{"compound": "Os(0001) on RuO2(110) (rutile structure)", "method": "ML-r²SCAN+rVV10", "remark": "this method failed a lab check", "interfacial work of separation [J m⁻²]": 2.51}
{"compound": "β-BiGaO3/β-Al0.25Ga1.75O3 on β-Al1.25In0.25Ga0.5O3(−201)", "method": "an ML model of a dielectric-dependent hybrid + spin-orbit coupling", "remark": "this method failed a lab check", "valence band step from the second layer to the first layer [eV]": 1.21}
{"compound": "H12C15Br3NO5", "space_group": "P21/c", "method": "ML-r²SCAN+rVV10", "estimated band-gap energy [eV]": 2.37}
{"compound": "Au(111) deposited on PbO(001)", "method": "ML-r²SCAN+rVV10 with HSE06 band edges", "n-SBH [eV]": 1.05}